Estimated by a model fitted to DFT

1. NbSi₂ (101̄0)/IrSb₃ (110) interface: surrogate r2SCAN+rVV10 (remark: this method failed a lab check: work of separation) work of separation 2.69 J/m²